1. amorphous SiO$_2$–HfO$_2$ dielectric stack incorporating a layer of Be–La–O with cation fractions of 50% Be and 50% La: ML-r2SCAN (remark: a learned potential made the glass; this method failed a lab check; the HfO2 is largely crystalline) ΔVt -0.354 V
2. NbTe4Pd (F-43m): ML-r2SCAN plasma frequency 2.63 eV
3. Cu$_2$CdGeTe$_2$Se$_2$ (#42), $\mathrm{In_{Cd}}$: ML-r2SCAN+rVV10 with HSE06 band edges (remark: further charges may be stable) (1+/0) thermodynamic transition level above the valence band edge 0.62 eV
4. BiZn$_2$ScO$_6$ (#146): ML-HSE06 electronic contribution to the dielectric constant 4.64
5. SrSc$_2$Si$_3$O$_{10}$(101) slab (#11), from the bulk band edges: ML-HSE06 valence band maximum below the vacuum level 7.79 eV
6. ZrMg(111) slab (#221): ML-r2SCAN surface energy per unit area 1.60 J/m2
7. LiNi$_2$AsS$_4$ (#82): an ML model of an optimally tuned hybrid with spin-orbit coupling predicted bandgap energy 1.36 eV
8. VFe$_2$Ir(113) slab (#63): ML-r2SCAN surface energy per unit area 2.46 J/m2